AlGaN₂(0001̄) contacted by V₃Ir | ML-r²SCAN | interfacial energy σ: 1.32 J/m²
orthorhombic HgRhSiO₄(OH) in Pnma, #62 | ML-r²SCAN | electron band mass: 0.68 m_e
Ir(111) on TiAl-ended Ti3AlC(001) (antiperovskite structure) | ML-r²SCAN+rVV10 (remark: this method failed a lab check) | work of interfacial separation per unit area: 4.90 J/m²
Ta(110) on Al-ended V2AlC(0001) (211 MAX structure) | ML-r²SCAN+rVV10 (remark: this method failed a lab check) | work of interfacial separation per unit area: 4.32 J/m²
Sc3Sb2Ga in P-3m1 | ML-r²SCAN | modulus of rigidity: 35.6 GPa
glassy Zn₂₁.₈Ga₁₄.₄Si₃.₉In₃.₅O₅₆.₄ | ML-r²SCAN+rVV10 (remark: a learned potential made the glass) | mass per unit volume: 5.19 g cm⁻³
Mo, dilute Pt solute | ML-r²SCAN | solution energy referenced to the solute's elemental chemical potential: 0.33 eV
rhombohedral KNdS₂(101̄4)/InNbS₄(201̄) [C2/m] stack | ML-r²SCAN+rVV10 with HSE06 band edges (remark: 4f levels left out) | VBO (film − the substrate): 0.25 eV
triclinic Mg₃Bi₆Te₈Se₄ in P1̄, #2 | ML-r²SCAN (remark: without LO-TO splitting) | ω_max(Γ): 239 cm⁻¹
rhombohedral La₁₂V₆Sn in R3̄, #148, neutral tin-site vacancy, Sn-rich conditions | ML-r²SCAN | ΔEf: 2.99 eV
V-phase Ti₄Ni₄Si₇ | ML-r²SCAN | formation energy per atom: -0.71 eV per atom
melt-quenched amorphous magnesium-titanium-zirconium-boron (34 at.% Mg, 25 at.% Ti, 12 at.% Zr and 29 at.% B) | ML-r²SCAN (remark: a learned potential made the glass) | mass per unit volume: 3.49 g cm⁻³
triclinic H₄FeNbTe₂O₁₂ in P1, #1 | ML-r²SCAN+U | estimated VBM–CBM gap: 2.40 eV
interface of GaAs with In₀.₁₂₅Al₀.₂₅Ga₀.₆₂₅P on a (110) GaAs substrate | ML-HSE06 with spin–orbit coupling (remark: this method failed a lab check) | VBO (first layer − the second layer): 0.51 eV
orthorhombic Pb₇Ru₃O₂₀ in Cmmm, #65 | ML-r²SCAN (remark: without LO-TO splitting) | ω_max(Γ): 701 cm⁻¹
amorphous Pt79B14Ta7 | ML-r²SCAN (remark: a learned potential made the glass; the modulus is about 15% above a fully relaxed glass's) | elastic modulus: 113 GPa
Al0.75Ga0.25N/In0.375Ga0.625N on Al0.1875Ga0.8125N(10−10) | ML-HSE06 with spin–orbit coupling (remark: this method failed a lab check) | VBO (first layer − the second layer): -0.86 eV
(001) orthorhombic NiReSn₄ surface in Pnma, #62 | ML-r²SCAN+rVV10 | surface energy: 1.02 J/m²
Ag2ZnSiTe4 in I-4, Ag vacancy | ML-HSE06 (remark: further charges may be stable) | acceptor ionization energy (0/-): 0.04 eV
monoclinic ScGaHfO₅ in Cc, #9 | ML-GW (G₀W₀@r²SCAN) | estimated VBM–CBM gap: 6.32 eV
tetragonal AgCuHgSiS₄ in I4̄, #82, mercury-site vacancy, in the growth environment that most promotes this defect | ML-r²SCAN with HSE06 band edges (remark: further charges may be stable) | formation energy for EF in the middle of the band gap: 1.18 eV
orthorhombic TlI(010)/SiO₂(101) [P4₃2₁2] stack | ML-r²SCAN+rVV10 with HSE06 band edges | VBO (film − the substrate): 3.32 eV
CaSnO3/LaIn0.5Lu0.5O3 on NaSbO3(001) | an ML model of a dielectric-dependent hybrid with spin–orbit coupling (remark: this method failed a lab check) | VBO (first layer − the second layer): -1.32 eV
hexagonal Ti₆SiBi₂ in P6̄2m, #189 | ML-r²SCAN | bulk modulus K: 111 GPa